Estimates from a network trained on simulations for known or invented materials (not calculations)

ML-r²SCAN run on Al(W) alloy at 900 K finished: Gibbs energy of GB segregation = -0.3 eV
ML-HSE06 run on K2AgTaS4 (Fddd) finished: high-frequency dielectric constant = 3.9
ML-r2SCAN with HSE06 band edges run on GaSb(100) covered by NiAs (remark: this method failed a lab check) finished: n-type Schottky barrier height = 0.4 eV
ML-r2SCAN+rVV10 run on SrCaRhZn (R3m) finished: shear modulus G = 11 GPa
ML-r2SCAN+rVV10 run on PaBrF3 (C2/m) finished: electron effective mass = 19 m_0
ML-r2SCAN+rVV10 run on rhombohedral BaTiF6(01-12)/trigonal Si3N4(10-10) (remark: this method failed a lab check) finished: work of separation per unit area = 1.6 J m-2
ML-r²SCAN run on Y3Pd4Sn4 (Immm) finished: shear modulus G = 38 GPa
ML-r2SCAN+U run on Tb5Al5Mo4O24 (R3) (remark: without LO-TO splitting) finished: highest optical phonon frequency at Γ = 830 cm⁻¹